Formula; Space group; System; Method; Remark; Result
Zn0.25Mg0.75S0.5625Se0.4375/In0.625Ga0.375As0.75P0.25 interface, coherently strained to (110)-oriented GaAs; -; -; ML-HSE06 with spin–orbit coupling; this method failed a lab check; valence-band edge of Zn0.25Mg0.75S0.5625Se0.4375 above that of In0.625Ga0.375As0.75P0.25 -2.02 eV
orthorhombic Sr3AsP; Pnma; (021) surface plane, from the bulk band edges; ML-HSE06 hybrid DFT; -; E_vac − E_VBM 2.98 eV
hexagonal cadmium selenide (CdSe); P63mc; (21-30) surface plane; ML-DFT (PBEsol); -; γ_surf 0.35 J/m2
Pt3AuAs8; R-3; -; ML-r2SCAN meta-GGA; -; heat of formation -0.41 eV per atom
lanthanum/a-HfSiO4 interface; -; -; ML-r2SCAN meta-GGA; a learned potential made the glass; unrelaxed work of separation 2.84 J/m2
orthorhombic ordered Cs2Hg0.5Cd0.5Sn; Pmma; -; ML-HSE06 hybrid DFT; -; predicted band gap E_g 0.74 eV
triclinic ordered Ba0.25Sr0.75BiO3; P1; -; ML-HSE06 hybrid DFT; -; optical permittivity ε_opt 6.01
trigonal intermetallic V11Co6MoAu2; P312; -; ML-DFT (PBEsol); -; predicted band gap E_g 0.00 eV